Estimates for ideal, clean interfaces

cubic BaMoO₃(100) deposited on B32 LiGa(100) / ML-r²SCAN+rVV10 / ideal work of separation: 1.69 J/m2
cubic LaPd₃(100) deposited on A15 W(110) / ML-r²SCAN+rVV10 / ideal work of separation: 4.36 J/m2
hexagonal WC(101̄0) deposited on tetragonal TiAl₃(112) / ML-r²SCAN+rVV10 / ideal work of separation: 3.9 J/m2
V-ended cubic perovskite-type SrVO₃(001) covered by Cu(001) / ML-r²SCAN+rVV10 (remark: this method has passed no lab check, and failed one on pairs that react) / ideal work of separation: 1.39 J/m2
rutile-type SnO₂(101) covered by V(110) / ML-r²SCAN+rVV10 (remark: this method failed a lab check: a work of adhesion's change between two substrates) / ideal work of separation: 5.3 J/m2
cubic TiW(111) [bcc (111)] deposited on B35 CoSn(0001) / ML-r²SCAN+rVV10 / ideal work of separation: 4.61 J/m2
cubic LaPb₃(111) deposited on face-centered cubic Al(111) / ML-r²SCAN+rVV10 / ideal work of separation: 1.33 J/m2
orthorhombic WTe₂(001) deposited on orthorhombic FeAl₆(100) / ML-r²SCAN+rVV10 / ideal work of separation: 0.7 J/m2
trigonal CaSb₂O₆(101̄1) deposited on rhombohedral InSe(0001) / ML-r²SCAN+rVV10 / ideal work of separation: 0.32 J/m2
body-centered cubic Ag₃PO₄(100) deposited on cubic ZnGa₂O₄(100) / ML-r²SCAN+rVV10 / ideal work of separation: 1.57 J/m2
tetragonal Hf₂Si(211) deposited on cubic Laves phase PrMg₂(111) / ML-r²SCAN+rVV10 / ideal work of separation: 2.34 J/m2
tetragonal VNi₃(112) deposited on monoclinic TaAs₂(101̄) / ML-r²SCAN+rVV10 / ideal work of separation: 2.92 J/m2
F-43m InAs(110) on P-3m1 CaMg2Bi2(0001) / ML-r²SCAN+rVV10 / ideal work of separation: 0.74 J/m2
hexagonal Zr(0001) deposited on orthorhombic LaGaO₃(100) / ML-r²SCAN+rVV10 (remark: this method failed a lab check: work of separation) / ideal work of separation: 3.2 J/m2
cubic Pd₃Sn(110) deposited on orthorhombic KCuO₂(110) / ML-r²SCAN+rVV10 (remark: this method failed a lab check: work of separation) / ideal work of separation: 1.16 J/m2
tetragonal NbRu(110) deposited on wurtzite-stannite Cu₂HgSiS₄(110) / ML-r²SCAN+rVV10 (remark: this method failed a lab check: work of separation) / ideal work of separation: 2.1 J/m2